compound, symmetry, theory, ρλ figure of merit along the worst transport axis [×10⁻¹⁶ Ω m²]
Ta2WMo2, C2/m, ML-r²SCAN, 10.9
Sr2Ir4GaSn3, P-4m2, ML-r²SCAN, 36.2
Ru₂Pd₂MnTi₅, "I4mm, No. 107", ML-r²SCAN, 33.0
La8Dy2Sc2As3S5, P4/mmm, ML-r2SCAN+rVV10, 38.2
Ga₃CoCa₂, "P6₃/mmc, No. 194", ML-r²SCAN, 32.4
Bi₂SrCa, "P4/nmm, No. 129", ML-r2SCAN+rVV10, 344
LuPd3Al9, Cm, ML-r²SCAN, 33.8
NdCo2Al, R-3m, ML-r²SCAN, 31.0
Fe₆Ga₂V₄P₃C₅, "P6₃/mmc, No. 194", ML-r²SCAN, 63
Sr7Ca8Ni7GeRh, P4/mmm, ML-r²SCAN, 53
Th₂C₂Sb, "C2/c, No. 15", ML-r²SCAN, 104
LaScZn4, R-3m, ML-r²SCAN, 17.6
Al₂Ag, "C2/c, No. 15", ML-r²SCAN, 10.8
Ni₂Fe₇Sc₃₅La₂₁, "P-4m2, No. 115", ML-r²SCAN, 65
Nb14FeCo, P4/mmm, ML-r²SCAN, 10.1
Ti6Ba5Zn, Cmmm, ML-r²SCAN, 96
Sc4Zn3Ga2Co3Pd3, I4/mmm, ML-r²SCAN, 45.4
Ga₃Sn₅, "Cmmm, No. 65", ML-r²SCAN, 8.1
Ta₈Fe₄Gd, "R3, No. 146", ML-r²SCAN, 24.5
In₄NiLa, "Cmcm, No. 63", ML-r²SCAN, 30.1
Pd2ScSb3, P63/mmc, ML-r²SCAN, 23.5
HoCu4Bi8, I4/mmm, ML-r²SCAN, 20.2
InGaTb₄, "C2/c, No. 15", ML-r²SCAN, 45.1
Cu₉LaSi₄, "I4/mcm, No. 140", ML-r²SCAN, 35.8